ML estimates for known or invented materials.

compound; functional; remark; work of separation W_sep [J m⁻²]
KBr(110) with an Y(0001) overlayer; ML-r2SCAN+rVV10; this method failed a lab check; 0.53
In(101) on MoO2(100) (tugarinovite structure); ML-r2SCAN+rVV10; this method failed a lab check; 0.90
W-ended W₂B(001) with a NiAl(110) overlayer; ML-r2SCAN+rVV10; this method failed a lab check; 4.43
PtSi(210) with a TiN(001) overlayer; ML-r2SCAN+rVV10; this method failed a lab check; 1.64
Ti(0001) on PbWO4(101) (scheelite structure); ML-r2SCAN+rVV10; this method failed a lab check; 2.73
BeAl₂O₄(101) with a Ni(111) overlayer; ML-r2SCAN+rVV10; this method failed a lab check; 1.46
Ca(111) on WSi2(101) (molybdenum disilicide structure); ML-r2SCAN+rVV10; this method failed a lab check; 2.51
NiSi(111) with a Co(0001) overlayer; ML-r2SCAN+rVV10; this method failed a lab check; 3.75
KCl(001) with a Pb(111) overlayer; ML-r2SCAN+rVV10; this method failed a lab check; 0.23
CaO(110) with a Sr(001) overlayer; ML-r2SCAN+rVV10; this method failed a lab check; 1.19
VB(111) with a Pt(111) overlayer; ML-r2SCAN+rVV10; this method failed a lab check; 4.81
NiSi₂(110) with a Re(0001) overlayer; ML-r2SCAN+rVV10; this method failed a lab check; 4.20